Estimates, from a fitted model

# ML-estimated energy gap [eV]; ML-estimated bulk modulus [GPa]; ML-estimated Debye temperature [K]
LiYbNb4O12 | 3.5 150 480
BeAg2SnO4 | 2.1 120 290
yttrium aluminum oxide Y3AlO6 | 6.3 160 530
KBeTa1.8Nb1.2O9 | 3.7 100 410
cesium potassium indium sulfide Cs0.75K0.25InS2 | 3.2 24 180
ZnGeSb0.01As1.99 | 1.1 70 320
NaS4SiTm | 3.5 39 270
gadolinium praseodymium vanadium oxide Gd0.17Pr0.83VO4 | 3.4 110 380
BiSb0.7Nb0.3YO4Cl | 2.5 78 310
SrAg2SnSe3S | 1.4 37 170
potassium indium sulfide K9In13S24 | 2.9 26 210
AgRbS4Sb2 | 2.0 20 170
Ta3Br8 | 0.72 22 150
zirconium copper oxide ZrCuO3 | 2.7 110 450
indium gallium nitride In0.94Ga0.06N | 1.0 130 390
Na0.94BrCl0.06 | 6.9 21 220
La0.4Sm3.6Se3O4 | 1.8 90 280
BiRuYO4Cl (P4/mmm) | 1.3 79 290
Nb2Se4S11 | 1.5 16 200
zinc magnesium oxide Zn0.78Mg0.22O | 3.7 130 450
MgLu2Se3.97Te0.03 | 2.5 63 210
Nd4Te3O4 | 1.6 76 250
As0.0756Ge0.8694Si0.046Sn0.009 | 0.71 70 340
Ag4CdSi2S7 | 2.6 55 220
Ge0.51Pb0.49Se | 0.79 39 170
cobalt copper selenide CoCuSe2 (P-42c, tetragonal) | 0.28 72 240
titanium lanthanum cadmium oxide Ti4La4CdO15 (P-3c1, trigonal) | 3.8 170 460
rubidium cesium sulfide Rb0.04Cs0.96S2 | 2.6 12 140
Cr2W0.85Ta0.15O6 | 2.1 200 570
CaBi1.94Sm0.06C2O8 | 3.6 73 330
cesium indium selenide CsInSe3 (P2_1/c, monoclinic) | 2.0 16 140
Bi4BrCl2.55N0.45O4 | 2.7 46 180